Machine-learning estimates, not calculations

crystal & theory & remark & interfacial work of separation [J m-2] \\
\hline
orthorhombic Ag$_2$SO$_4$ (001) with a tetragonal Ba$_2$ZrO$_4$ (001) overlayer & ML-r²SCAN+rVV10 & - & 0.9 \\
tetragonal Ti$_4$O$_5$ (100) with an anti-ThCr2Si2-type Gd$_2$BiO$_2$ (101) overlayer & ML-r²SCAN+rVV10 & - & 1.8 \\
Fd-3m TiW(100) [bcc (100)] on P21/m HfTe3(001) & ML-r²SCAN+rVV10 & - & 2.1 \\
rock-salt PaN (100) with an orthorhombic IrGe (001) overlayer & ML-r²SCAN+rVV10 & - & 2.8 \\
cubic Xe (110) with a chalcopyrite CuAlTe$_2$ (103) overlayer & ML-r²SCAN+rVV10 & - & 0.2 \\
Fd-3m LuIr2(100) on F-43m InP(100) & ML-r²SCAN+rVV10 & this method failed a lab check: work of separation & 3.2 \\
rhombohedral CaSnF$_6$ (11$\bar{2}$0) with a fcc Cu (100) overlayer & ML-r²SCAN+rVV10 & this method failed a lab check: work of separation & 0.6 \\
cubic SrHg (100) with a hexagonal Ru (0001) overlayer & ML-r²SCAN+rVV10 & - & 2.5 \\
P6/mmm VB2(10-12) on P213 FeSi(100) & ML-r²SCAN+rVV10 & this method failed a lab check: work of separation & 4.5 \\
cubic CsPbF$_3$ (110) with a trigonal SiTe$_2$ (10$\bar{1}$0) overlayer & ML-r²SCAN+rVV10 & this method failed a lab check: work of separation & 0.2 \\
cubic Ir (110) with an α-MoGe$_2$ (001) overlayer & ML-r²SCAN+rVV10 & - & 4.7 \\
monoclinic InTaO$_4$ (010) with a cubic YIr$_2$ (110) overlayer & ML-r²SCAN+rVV10 & this method failed a lab check: work of separation & 2.1 \\
C2/m Gd3BiO3(20-1) on P-3m1 Pr2O2Se(0001) & ML-r²SCAN+rVV10 & - & 1.3 \\
hexagonal K$_3$As (0001) with a cubic NdB$_6$ (111) overlayer & ML-r²SCAN+rVV10 & this method failed a lab check: work of separation & 0.8 \\
orthorhombic K$_2$PtS$_2$ (011) with a rock-salt MgO (100) overlayer & ML-r²SCAN+rVV10 & - & 0.4 \\
hexagonal TaB$_2$ (0001) with a β-Ta$_2$N (0001) overlayer & ML-r²SCAN+rVV10 & - & 7.9 \\